ML-r2SCAN meta-GGA gives Co0.63Zn0.19Mo0.18 glass (remark: a learned potential made the glass) a ΔE_form of 0.18 eV atom⁻¹.

ML-r2SCAN+rVV10 predicts that Ga0.3As0.34Se0.36 glass (remark: a learned potential made the glass) has a ΔE_form of -0.33 eV atom⁻¹.

ML-r2SCAN meta-GGA gives Ni0.73Lu0.22P0.05 glass (remark: a learned potential made the glass) a ΔE_form of -0.35 eV atom⁻¹.

ML-r2SCAN+rVV10 predicts that B-Si-H glass (24 at.% Si and 24 at.% H, balance B, mass density 2.262 g cm⁻³) (remark: a learned potential made the glass) has a ΔE_form of 0.20 eV atom⁻¹.

ML-r2SCAN+rVV10 predicts that amorphous Ge45Si9Se46 (remark: a learned potential made the glass) has a ΔE_form of -0.12 eV atom⁻¹.

ML-r2SCAN+rVV10 predicts that In0.69Ge0.21Sn0.1O1.655 glass (remark: a learned potential made the glass) has a ΔE_form of -1.78 eV atom⁻¹.

ML-r2SCAN+rVV10 predicts that Ga0.15Ge0.09S0.76 glass (remark: a learned potential made the glass) has a ΔE_form of -0.26 eV atom⁻¹.

ML-r2SCAN+rVV10 predicts that Hf0.58Zr0.25Ti0.17O2 glass (remark: a learned potential made the glass) has a ΔE_form of -3.65 eV atom⁻¹.

ML-r2SCAN+rVV10 predicts that SiCaOxNy glass (Si:Ca = 96:4, O:N = 75:25) (remark: a learned potential made the glass) has a ΔE_form of -2.41 eV atom⁻¹.

ML-r2SCAN+rVV10 gives amorphous La50Sb31Sn19 oxide (remark: a learned potential made the glass) a ΔE_form of -2.67 eV atom⁻¹.

ML-r2SCAN+rVV10 gives HfSiAlOxNy glass (Hf:Si:Al = 91:5:4, O:N = 50:50) (remark: a learned potential made the glass) a ΔE_form of -2.64 eV atom⁻¹.

ML-r2SCAN+rVV10 predicts that amorphous Hf49Al41Fe10 oxynitride with 41% N (remark: a learned potential made the glass) has a ΔE_form of -2.55 eV atom⁻¹.